1. MgNa2NpSe4 in P2/m, (111) surface plane: an ML model of the study of adsorption in HSE06+D4 (starting from r²SCAN+rVV10's structures) adsorption energy E_ads of CO calculated using HSE06 with the D4 dispersion correction -0.52 eV